* In (101)/PtCoO2 (01−12) (delafossite structure) interface: ML-r²SCAN+rVV10 (remark: this method failed a lab check) contact angle (CA) 0 degrees
* CuAu (101)/TaN (110) (rock salt structure) interface: ML-r²SCAN+rVV10 (remark: this method failed a lab check) contact angle (CA) 1 degrees
* CuZn (110)/RuO2 (100) (rutile structure) interface: ML-r²SCAN+rVV10 (remark: this method failed a lab check) contact angle (CA) 76 degrees
* Co (0001)/NaF (001) (rock salt structure) interface: ML-r²SCAN+rVV10 (remark: this method failed a lab check) contact angle (CA) 149 degrees
* Co (0001)/HfO2 (101) (tetragonal zirconia structure) interface: ML-r²SCAN+rVV10 (remark: this method failed a lab check) contact angle (CA) 119 degrees
* Cu (111)/Al-terminated AlB2 (0001) (aluminium diboride structure) interface: ML-r²SCAN+rVV10 (remark: this method failed a lab check) contact angle (CA) 47 degrees
* NiAl(110) on TiO2(001) (anatase structure): ML-r²SCAN+rVV10 (remark: this method failed a lab check) contact angle (CA) 114 degrees
* Cr (110)/B-terminated NbB2 (0001) (aluminium diboride structure) interface: ML-r²SCAN+rVV10 (remark: this method failed a lab check) contact angle (CA) 59 degrees
* AgMg (110)/SnO2 (110) (rutile structure) interface: ML-r²SCAN+rVV10 (remark: this method failed a lab check) contact angle (CA) 29 degrees
* Pt (001)/MoN-terminated MoN (11−20) (δ-MoN structure) interface: ML-r²SCAN+rVV10 (remark: this method failed a lab check) contact angle (CA) 54 degrees
* Ta(110) on TaC(001) (rock salt structure): ML-r²SCAN+rVV10 (remark: this method failed a lab check) contact angle (CA) 71 degrees
* TiN (001)/LaOBr (001) (matlockite structure) interface: ML-r²SCAN+rVV10 (remark: this method failed a lab check) contact angle (CA) 145 degrees
* Ir (111)/NbN (110) (rock salt structure) interface: ML-r²SCAN+rVV10 (remark: this method failed a lab check) contact angle (CA) 61 degrees
* Cu (001)/SrF2 (111) (fluorite structure) interface: ML-r²SCAN+rVV10 (remark: this method failed a lab check) contact angle (CA) 140 degrees
* In (101)/Pt2Si (101) (ThH2 structure) interface: ML-r²SCAN+rVV10 (remark: this method failed a lab check) contact angle (CA) 1 degrees
* Cu (001)/Al-terminated Ti2AlC (0001) (211 MAX structure) interface: ML-r²SCAN+rVV10 (remark: this method failed a lab check) contact angle (CA) 47 degrees
* Li (110)/Hf-terminated SrHfO3 (101) (orthorhombic perovskite structure) interface: ML-r²SCAN+rVV10 (remark: this method failed a lab check) contact angle (CA) 0 degrees
* Cu3Au (111)/Ni2B (112) (CuAl2 structure) interface: ML-r²SCAN+rVV10 (remark: this method failed a lab check) contact angle (CA) 6 degrees
* Hf(0001) on CoSi2(111) (fluorite structure): ML-r²SCAN+rVV10 (remark: this method failed a lab check) contact angle (CA) 14 degrees
* CuAu (101)/AlPO4 (10−12) (berlinite structure) interface: ML-r²SCAN+rVV10 (remark: this method failed a lab check) contact angle (CA) 130 degrees
* TiN (001)/BaF2 (110) (fluorite structure) interface: ML-r²SCAN+rVV10 (remark: this method failed a lab check) contact angle (CA) 132 degrees
* Ir (001)/Ti-terminated Ti2GaC (0001) (211 MAX structure) interface: ML-r²SCAN+rVV10 (remark: this method failed a lab check) contact angle (CA) 18 degrees
* Pb (111)/Ti-terminated Ti2AlC (0001) (211 MAX structure) interface: ML-r²SCAN+rVV10 (remark: this method failed a lab check) contact angle (CA) 0 degrees
* K (110)/CoSi (110) (FeSi structure) interface: ML-r²SCAN+rVV10 (remark: this method failed a lab check) contact angle (CA) 0 degrees